About these data: all values are estimated by a machine-learned model of the named method and are neither calculated nor measured. Some random noise has been added.

The ML-DFT-HSE06 prediction for the pairing energy for neutral defects (positive means attraction) of a defect pair of a hafnium interstitial and a niobium interstitial in Ge is about 1.8 eV.
If you need the pair binding energy (> 0 is attractive) for neutral pair from neutral constituents for Sc on Si's site next to interstitial Pt in diamond cubic Si (Fd-3m), ML-DFT-HSE06 gives 3.2 eV.
The ML-r2SCAN+rVV10 data give the work of separation (relaxed, with the impurity staying on whichever surface gives the lower energy) for the Ru(0001)/La₂SiO₅(1̄01) (X1 oxyorthosilicate type) boundary decorated with Cl impurities at 1.4e15 cm⁻² (remark: this method failed a lab check: a work of adhesion's change between two substrates) as 0.8 J m⁻².
Q: What is the ML-DFT-r2SCAN energy of segregation (dopant at the optimal interface site minus dopant in the semiconductor) for the B_Si substitutional defect at an interface site in the TaGe₂/Si(001) stack (remark: an idealized interface)? A: about -1.0 eV.
Result for the Pd_i–Li_Ge complex in diamond-cubic germanium, ML-DFT-HSE06 level, binding energy E_b for neutral pair from neutral constituents (positive means attraction): 1.6 eV.
For a defect pair of interstitial N and interstitial Ni in rutile SnO2 (P42/mnm), the binding energy (positive = bound) for neutral pair from neutral constituents at the ML-DFT-HSE06 level of theory is 3.00 eV.
For C on O's site next to Si on O's site in ceria (CeO2) (Fm-3m), the ML-DFT-HSE06 E_bind (energy released on pairing) for neutral defects is 1.96 eV.
For the film-substrate work of separation (including relaxation, with the impurity remaining on the surface where it is more stable) of Ni(001) bonded to VC(001) (rock salt type) with an amount of F equivalent to 1/2 ML in between (remark: not checked against measurements), ML-DFT-r2SCAN yields 1.1 J m⁻².
Estimated E_bind for neutral defects (> 0 is attractive) for a La-on-In substitution paired with a Zn vacancy (La_{In}–V_{Zn}) in IGZO (InGaZnO4) (P2/m, #10, ordered alloy) (ML-DFT-HSE06): 0.25 eV.
